Surrogate-model predictions

We ran estimated r2SCAN meta-GGA on migration of the F interstitial in zincblende zinc sulphide in No. 216 (charge state -1) and found that its migration barrier is 1.16 eV.

We ran ML-estimated r2SCAN meta-GGA on V_Si-mediated Ti_Si diffusion in fluorite-type cobalt disilicide in No. 225 and found that its migration barrier is 2.04 eV.

We ran ML-HSE06 hybrid DFT on migration of the H interstitial in ordered zincblende In0.5Ga0.5As in No. 115 (charge state -1) and found that its migration barrier is 0.74 eV.

When V_Ga-mediated Si_Ga diffusion in zincblende gallium antimonide in No. 216 (charge state +2) is calculated with ML-estimated HSE06 hybrid DFT, the migration barrier is 1.94 eV.